amorphous Al66Zr20Si14 oxynitride with 56% N; ML-DFT-r2SCAN (remark: a learned potential made the glass); static dielectric constant 13.0
amorphous 56Ga$_2$O$_3$–32Al$_2$O$_3$–12In$_2$O$_3$ (mol%); ML-DFT-r2SCAN (remark: a learned potential made the glass); static dielectric constant 10.9
a-Si$_{0.63}$Y$_{0.3}$Sc$_{0.07}$O$_{1.682}$N$_{0.089}$; ML-DFT-r2SCAN (remark: a learned potential made the glass); static dielectric constant 8.9
amorphous 50ZrO$_2$–33HfO$_2$–17SiO$_2$ (mol%); ML-DFT-r2SCAN (remark: a learned potential made the glass); static dielectric constant 17.9